Estimates, from a fitted model

# ML-estimated band gap [eV]; ML-estimated volume modulus [GPa]; ML-estimated θ_D [K]; ML-estimated thermal conductivity [W/m·K]
Mo0.79W0.21S0.62Se1.38 is 1.65, 52, 270, 20.1
Mn0.64Zn0.36Te is 1.92, 39.7, 185, 2.72
Sr0.4Ge0.6Se is 1.60, 38.9, 225, 0.93
SeCO3 is 4.48, 22.1, 258, 2.59
BaLa0.99Nd0.01CuBO5 is 2.15, 105, 400, 3.74
HgKLiS2 is 2.20, 30.8, 212, 1.14
SrNd2ZnS0.04O4.96 is 4.44, 126, 401, 1.97
KIPtO3 [P2_1/m] is 1.52, 34.7, 187, 1.98
BiHOSe is 1.30, 52, 200, 1.07
Cd3Bi2O2Cl8 is 3.50, 32.9, 177, 0.58
CaSeP is 1.61, 46.7, 290, 2.37
SnBe2GeS6 is 2.69, 34.9, 310, 2.61
In1.8Ag0.31Te2.69 is 0.69, 27.9, 161, 1.17
Pb0.9Ca0.1O [Fm-3m] is 2.41, 32.8, 181, 1.37
Sc2ZnTe4 [Pnma] is 0.60, 45.7, 211, 1.47
Cu0.42Bi2Se2.91S0.09 [R-3m] is 0.64, 43.4, 159, 0.63
SnH5CI2.55Br0.45N2 is 1.68, 10.0, 147, 1.10
ScLiTe2 is 1.16, 35.9, 232, 1.60
Sr2Tl3Cr3TeO13 is 1.90, 91, 330, 1.53
Mg2Fe2Se3O2 is 0.93, 63, 286, 2.97
Zn0.907Fe0.1Te0.945P0.049 is 1.76, 47.5, 222, 2.67
H3PS3Se is 3.08, 11.2, 199, 1.65
CsPbI0.41Br2.59 is 2.29, 14.5, 117, 0.245
Rb3.9K0.1PbF6 [R-3c] is 5.56, 22.8, 187, 0.60
LiLa3Cl2O4 is 5.55, 76, 328, 2.58
NdV0.9P0.1O4 is 3.56, 116, 399, 5.4
Bi0.8Gd1.2O3 is 3.14, 90, 297, 1.67
Zn2AsN3 is 2.85, 165, 548, 16.4
Ga0.95In0.05As0.134Sb0.866 is 0.63, 58, 272, 7.1
CdBaGeS4 is 3.31, 35.1, 227, 1.09
Ag2YbAsSe2S2 is 1.45, 50, 186, 0.55
Tm0.8Lu3.2Se3O4 is 1.69, 94, 259, 2.49